These notes report only estimates from a machine-learned model of what the named methods would give, not calculations or measurements. Some random noise has been added.

Q: What is the ML-predicted r2SCAN+rVV10 impurity-modified work of separation for In(101) on fluorite-type NiSi₂(110) with 0.90 ML of C where the two meet (remark: this method has passed no lab check, and failed one on pairs that react)? A: 1.0 J/m^2.
This section concerns Fe(110) deposited over H at 0.79 monolayer coverage on Al-terminated γ-LiAlO2-type LiAlO₂(101) (remark: this method failed a lab check: a work of adhesion's change between two substrates), whose work of separation after relaxation in ML-predicted r2SCAN+rVV10 is 1.05 J/m^2.
For Sn(100) deposited over 0.70 ML of Mn on rhombohedral trifluoride-type AlF₃(01-12) (remark: this method failed a lab check: a work of adhesion's change between two substrates), the work of separation (relaxed separated slabs minus the joined interface, per unit area, with the impurity on its preferred side) at the ML-predicted r2SCAN+rVV10 level of theory is 0.3 J/m^2.
[ML-predicted r2SCAN+rVV10] The relaxed separation work (lower of the values for leaving the impurity on the film or on the substrate) for an interface holding B impurities at 2.5e14 cm⁻² between TiN(001) and rhombohedral perovskite-type LaAlO₃(11-20) (remark: this method failed a lab check: a work of adhesion's change between two substrates) is about 1.3 J/m^2.
The relaxed separation work (lower of the values for leaving the impurity on the film or on the substrate) for the Fe(110)/B-terminated aluminium diboride-type TiB₂(0001) boundary decorated with 0.67 ML of N (remark: not checked against measurements), according to ML-predicted r2SCAN, is 2.02 J/m^2.
[ML-predicted r2SCAN+rVV10] The relaxed separation energy per unit area for the Au(001)/rock salt-type TaC(001) stack with 7.6e14 atoms/cm² of Ti between the layers (remark: this method has passed no lab check, and failed one on pairs that react) is 3.2 J/m^2.
Checked the ML-predicted r2SCAN+rVV10 separation energy per unit area (after relaxation, impurity kept on the side that minimizes the energy) for In(101) on Ta-terminated TaN(0001) (tungsten carbide type) with H at a dose of 9.0e14 cm^-2 between them (remark: this method has passed no lab check, and failed one on pairs that react) and got about 1.6 J/m^2.
The ML-predicted r2SCAN+rVV10 result for the relaxed adhesion energy (work per area to split the interface, minimized over which surface keeps the impurity) of the Bi(0001)/rock salt-type VC(001) junction incorporating 7.8 atoms/nm² of Cl (remark: this method has passed no lab check, and failed one on pairs that react) is about 0.76 J/m^2.
ML-predicted r2SCAN+rVV10 predicts the work of separation for an overlayer of Mo(110) on FeSi-type CoSi(110) with 8.6 atoms of Cl per square nanometre at the buried interface (remark: this method has passed no lab check, and failed one on pairs that react) to be 0.3 J/m^2.
This section concerns an overlayer of Ni(111) on ZrO₂(001) (baddeleyite type) with H at a dose of 8.7e14 cm^-2 at the buried interface (remark: this method failed a lab check: a work of adhesion's change between two substrates), whose relaxed film-substrate work of separation in ML-predicted r2SCAN+rVV10 is 0.93 J/m^2.
This section concerns the Rh(001)/X1 oxyorthosilicate-type La₂SiO₅(-101) junction incorporating a sheet density of 9.0e14 S atoms per cm² (remark: this method failed a lab check: a work of adhesion's change between two substrates), whose relaxed separation work in ML-predicted r2SCAN+rVV10 is about 0.43 J/m^2.
Note on a film of TiN(001) on ZrO₂(-111) (baddeleyite type) with O at 3.4 atoms per nm² at the interface (remark: not checked against measurements): work of separation (relaxed, with the impurity staying on whichever surface gives the lower energy) with ML-predicted r2SCAN is 1.3 J/m^2.
At the ML-predicted r2SCAN+rVV10 level, the work of separation for Au(111) on pseudobrookite-type Ta₃N₅(011) with an amount of C equivalent to 0.67 ML between them (remark: this method failed its lab check) is 0.98 J/m^2.
In ML-predicted r2SCAN+rVV10, the relaxed separation energy per unit area associated with W(110) in contact with rock salt-type MgO(001) across an interface containing a sheet density of 3.4e14 B atoms per cm² (remark: this method failed a lab check: a work of adhesion's change between two substrates) is 1.6 J/m^2.
In ML-predicted r2SCAN+rVV10, the relaxed work of adhesion associated with the TiN(001)/anti-CdI2-type Ta₂C(01-12) boundary decorated with Cl at 7.4 atoms per nm² (remark: this method has passed no lab check, and failed one on pairs that react) is 0.71 J/m^2.
The ML-predicted r2SCAN film-substrate work of separation (including relaxation, with the impurity remaining on the surface where it is more stable) for Nb(110) in contact with Al₂O₃(11-20) (corundum type) across an interface containing B at a coverage of 0.40 ML (remark: not checked against measurements) is 1.5 J/m^2.
ML-predicted r2SCAN puts the relaxed interfacial work of separation for Au(001) in contact with α-MoB-type WB(112) across an interface containing a sheet density of 1.3e15 C atoms per cm² (remark: not checked against measurements) at about 1.1 J/m^2.
Evaluating the relaxed work of separation for the interface between Ag(001) and V-terminated cubic perovskite-type SrVO₃(001) containing a sheet density of 5.5e14 Cl atoms per cm² (remark: this method has passed no lab check, and failed one on pairs that react) with ML-predicted r2SCAN+rVV10 gives 0.82 J/m^2.
